Neural-network predictions for possibly hypothetical materials (not calculations).

Compound, Space group, Theory, Remark, Result
Zr8MnAl2, "C2/m, No. 12", ML-r²SCAN, -, spin polarisation of current 0 %
Im-3m Fe(110) on F-43m TaPtSn(110), -, ML-r2SCAN+rVV10 with HSE06 band edges, this method failed a lab check, hole barrier 0.55 eV